# Neural-network predictions for known or invented materials (not first-principles results)

ZrNi3/Si(111) stack
functional: ML-r2SCAN with HSE06 band edges
remark: this method failed a lab check
electron Schottky barrier: 0.45 eV

ScRh/Ga2AsSb(001) stack
functional: ML-r2SCAN with HSE06 band edges
remark: this method failed a lab check
electron Schottky barrier: -0.07 eV

VSi2/AlGaN2(10-10) stack
functional: ML-r2SCAN with HSE06 band edges
remark: this method failed a lab check
electron Schottky barrier: 1.43 eV

NiSb2/c-BN(110) stack
functional: ML-r2SCAN with HSE06 band edges
remark: this method failed a lab check
electron Schottky barrier: 2.60 eV